According to ML-DFT-r2SCAN, ScPdZn (space group Cmcm) has a ν of 0.323.
According to ML-r²SCAN+rVV10, HgZn2Ca6Sb6 (space group Cmc21, No. 36) has an elastic stiffness C13 of 24 GPa.
According to ML-DFT-r2SCAN, LaSH (space group P-6m2, No. 187) has a maximum e33 over all directions of 0.43 C/m².
At the ML-r²SCAN+rVV10 with HSE06 band edges level, the GaSb (110)/Ba3P4 (100) heterojunction shows a conduction band offset (film relative to the substrate) of 0.01 eV.
According to ML-DFT-r2SCAN, ordered Sn0.25Si0.75O2 (space group P3221, No. 154) has a maximum e33 over all directions of 0.26 C/m².
At the ML-DFT-r2SCAN level, Tl3HCl4 (space group Pmn21, No. 31) shows an effective mass of holes in the c direction of 1.30 m_0.
At the ML-DFT-r2SCAN level, Ca4Si3Ag3Pd4 (space group P1, No. 1) shows an elastic modulus (E) of 81 GPa.
At the ML-DFT-r2SCAN level, Ge6RhGa (space group P4/mmm, No. 123) shows a vm of 2.82 km s⁻¹.